Surrogate-model predictions

Q: What does ML-estimated r2SCAN+rVV10 give for Im-3m Ir3Ge7(110) on I-42d ZnSnSb2(110) (remark: this method failed a lab check: work of separation)?
A: The work of separation per unit area is 1.51 J/m^2.

Q: What does ML-estimated r2SCAN+rVV10 give for a film of Fe (110) on Sr₄P₂O (001) (remark: this method failed a lab check: work of separation)?
A: The work of separation per unit area is 1.35 J/m^2.

Q: What does ML-estimated r2SCAN+rVV10 give for a film of CsGeI₃ (112̄0) on InP (110)?
A: The work of separation per unit area is 0.34 J/m^2.

Q: What does ML-estimated r2SCAN+rVV10 give for a film of CoPt (100) on ThOS (001) (remark: this method failed a lab check: work of separation)?
A: The work of separation per unit area is 2.04 J/m^2.

Q: What does ML-estimated r2SCAN+rVV10 give for a film of V₂MoO₈ (010) on Sr₂PdO₃ (001)?
A: The work of separation per unit area is 1.96 J/m^2.

Q: What does ML-estimated r2SCAN+rVV10 give for a film of Be (0001) on YGa₂ (101̄1)?
A: The work of separation per unit area is 2.32 J/m^2.

Task: estimate the ML-estimated r2SCAN+rVV10 result for a film of Ba₂CaWO₆ (101) on CaI₂ (0001).
Answer: work of separation per unit area 0.3 J/m^2

Task: estimate the ML-estimated r2SCAN+rVV10 result for a film of FePt (001) on WSe₂ (0001) (remark: this method failed a lab check: work of separation).
Answer: work of separation per unit area 1.3 J/m^2